All values below are estimates from a machine-learned model of what the named method would give, not calculations or measurements. Some random noise has been added.

As for Ce(111)/ZrC(001) with 9.0e14 zirconium atoms per square centimetre between film and substrate (remark: this method has passed no lab check, and failed one on pairs that react), the interfacial work of separation with surrogate r2SCAN+rVV10 comes out at 2.17 J/m2.
We consider a film of Cr(110) on baddeleyite-structured ZrO<sub>2</sub>(111) with 12.1 atoms of oxygen per square nanometre at the interface (remark: this method failed a lab check: a work of adhesion's change between two substrates), for which the surrogate r2SCAN+rVV10 interfacial work of separation is 1.0 J/m2.
With the surrogate HSE06 functional, the binding energy of the complex (positive means attraction) for neutral pair from neutral constituents for Ru on Ti's site next to interstitial Cu in rutile TiO2 (P42/mnm) works out to 2.7 eV.
Q: What is the surrogate HSE06 binding energy E_b (neutral pair from neutral constituents, positive = bound) for a defect pair of Br on the O site and C on the O site (Br_O–C_O) in ZnO (zinc oxide)? A: 1.3 eV.
In surrogate r2SCAN, the interface segregation energy associated with chromium at an interstitial site at the Ge(001) face beneath a layer of Tl (remark: an idealized interface) is about -1.3 eV.
At the surrogate r2SCAN level, the solute segregation energy (energy with the dopant at its preferred interface site less that with it in the semiconductor) for the ErAu/SiGe(110) heterointerface hosting the aluminum interstitial (remark: an idealized interface) is about -3.9 eV.
Property: interfacial dopant segregation energy; system: the Sn_Si substitutional defect at the interface of ErSi on Si(110) (remark: an idealized interface); surrogate r2SCAN value: -0.2 eV.
Going by surrogate HSE06, the binding energy (positive if they attract) (between neutral defects) for a defect pair of a substitutional bromine impurity at the silicon site and a substitutional antimony impurity at the silicon site in zinc blende SiGe (F$\bar{4}$3m, No. 216, an ordered alloy) should be 1.1 eV.
When Ir(001) on Pd<sub>2</sub>Si(0001) with an amount of carbon equivalent to 1/4 ML where the two meet (remark: not checked against measurements) is treated with surrogate r2SCAN, the relaxed interfacial work of separation is 2.4 J/m2.
Method: surrogate HSE06; property: interstitial binding energy (relative to the existing neutral cluster and a distant neutral interstitial, positive if bound); structure: the Zr_i defect held at a vacancy whose nearest neighbours include one Ge in diamond cubic Si (Fd-3m, cubic); value: about 3.5 eV.
Surrogate r2SCAN | a-Tm<sub>0.9</sub>Zn<sub>0.1</sub>O<sub>1.45</sub> on Ge(001) with the Cl_i defect at the interface (remark: an idealized interface; a learned potential made the glass) | segregation energy (dopant energy at the best interface site minus that inside the semiconductor) | -1.3 eV
The table lists the surrogate r2SCAN bulk-to-interface segregation energy for one boron atom in place of a host Si atom where ZrSi<sub>2</sub> meets SiGe(110) (remark: an idealized interface) as about -1.48 eV.
The surrogate HSE06 functional places the binding energy for neutral pair from neutral constituents (positive if bound) for the vacancy-palladium pair (v_{As}–Pd_{i}) in zinc blende BAs at 5.3 eV.
For a tellurium vacancy neighboring a silver interstitial defect (V_Te–Ag_i) in ZnTe (zinc telluride), the surrogate HSE06 binding energy (neutral defects, isolated defects minus complex) is 2.1 eV.
The binding energy of the complex (neutral defects, energy cost of separating the pair) for a Ba dopant on a Si site next to a Re dopant on a Si site (BaSi–ReSi) in zinc-blende Si0.5Ge0.5 (F-43m, no. 216, ordered alloy phase), according to surrogate HSE06, is 1.0 eV.
Surrogate HSE06 binding energy (neutral pair relative to its separate neutral parts, positive if bound) for a single magnesium atom replacing W paired with the Sc_W substitutional defect at nearest-neighbour distance in WSe<sub>2</sub> monolayer: 0.81 eV.
Surrogate r2SCAN predicts the interface segregation energy (lowest-energy interface site minus semiconductor bulk site) for a substitutional phosphorus atom at the boundary between Ge(001) and a film of LaSi (remark: an idealized interface) to be -1.8 eV.
The entry for the Ge–C complex (GeAl–CAl) in theta-Al₂O₃ records the surrogate HSE06 binding energy (positive if bound) for neutral pair from neutral constituents as about 0.7 eV.
